Q: What does ML-r²SCAN+rVV10 give for bilayer FeO(OH) (remark: this method failed a lab check)?
A: The work of adhesion (Wad) is 0.912 J m-2.

Task: estimate the ML-DFT (r2SCAN) result for RePS (space group Pmn21).
Answer: shear elastic modulus 135 GPa

Q: What does ML-RPBE give for Ru2Ir3 (20-1) (space group C2/c)?
A: The ΔE_H (RPBE) is -0.41 eV.

Task: estimate the ML-HSE06 + SOC result for the CdxMg1−xS (x = 0.1875)/GaAs interface, coherently strained to (001)-oriented AlAs0.6875P0.3125 (remark: this method failed a lab check).
Answer: conduction-band edge of GaAs above that of Cd0.1875Mg0.8125S -0.19 eV

Task: estimate the ML-DFT (r2SCAN) result for Ca2Ti6Zn7InGe12 (100) (space group Cmm2).
Answer: work function 4.20 eV

Task: estimate the ML-DFT (r2SCAN) result for In3PaCl7 (space group Cm).
Answer: formation energy -1.53 eV/atom

Q: What does ML-DFT (r2SCAN) give for crystalline NbPt on amorphous HfSiO4 with 2 O/nm² between them (remark: a learned potential made the glass)?
A: The unrelaxed work of separation is 2.16 J m-2.

Q: What does ML-r²SCAN+U give for KIn2TiCl6 (space group P-1)?
A: The predicted band-gap energy is 1.67 eV.

Q: What does ML-hybrid DFT (HSE06) give for Mn3Zn2Ni3O20 (space group P1)?
A: The clamped-ion dielectric permittivity ε(∞) is 5.03.

Task: estimate the ML-hybrid DFT (HSE06) result for Sc2AuO (space group R-3m).
Answer: predicted band-gap energy 0.00 eV

Q: What does ML-r²SCAN with HSE06's shift give for amorphous Al52Ba35Si13 oxynitride with 13% N (remark: a learned potential made the glass; this method failed a lab check)?
A: The predicted optical band gap (Tauc) is 4.54 eV.

Task: estimate the ML-DFT (r2SCAN) result for C14H17NO2 (space group P21).
Answer: εs 3.66

Q: What does ML-r²SCAN+rVV10 with HSE06 band edges give for the point defect H(i) in MgGe2Se5 (space group C2) (remark: further charges may be stable)?
A: The (+/0) defect level above the top of the valence band is 1.43 eV.

Task: estimate the ML-r²SCAN+rVV10 with HSE06 band edges result for Cmcm Zr3AlN(010) on F-43m SiGe(110) (remark: this method failed a lab check).
Answer: electron injection barrier 0.77 eV

Q: What does ML-r²SCAN+rVV10 give for Cd(0001) on top of MoB2(10−14) (remark: this method failed a lab check)?
A: The separation work is 1.77 J m-2.

Q: What does ML-DFT (r2SCAN) give for the (Ga_In + In_Ga) defect complex in InGaCl4 (space group C2/c) (charge: 0)?
A: The antisite pair formation energy (nearby sites) is 0.85 eV.

Q: What does ML-r²SCAN+rVV10 give for Na4BrCl3 (space group Pm-3m) (temperature: 300)?
A: The κL (avg., isotopically pure, 300 K, r2SCAN-BTE) is 2.51 W/(m·K).

Q: What does ML-DFT (r2SCAN) give for ZnCo6Sn2Ge3 (114) (space group P-1)?
A: The surface formation energy is 1.29 J m-2.

Q: What does ML-DFT (r2SCAN) give for the (0001) surface of Ba3Tl2S2 (space group R-3m)?
A: The work function is 3.09 eV.

Task: estimate the ML model of a dielectric-dependent hybrid + SOC result for the CaxPb1−xHfO3 (x = 0.5)/SrSnxTi1−xO3 (x = 0.5) interface, coherently strained to (001)-oriented BaTiO3 (remark: this method failed a lab check).
Answer: valence-band edge of Ca0.5Pb0.5HfO3 above that of SrSn0.5Ti0.5O3 1.35 eV

Task: estimate the ML-r²SCAN+rVV10 result for ML GaSe in contact with TiC(100).
Answer: unrelaxed work of separation W_sep 0.40 J m-2

Task: estimate the ML-DFT (r2SCAN) result for the (Rh_Ni + Ni_Rh) defect complex in Ni5Rh2 (space group C2/c) (charge: 0).
Answer: antisite pair formation energy (nearby sites) -0.02 eV

Task: estimate the ML-DFT (r2SCAN) result for CsFe4Te4 (010) (space group Imm2) (from the bulk band edges).
Answer: valence band maximum below the vacuum level 4.07 eV

Q: What does ML-r²SCAN+rVV10 give for SrSnTe2 (010) (space group Cmcm)?
A: The valence band maximum below the vacuum level is 4.40 eV.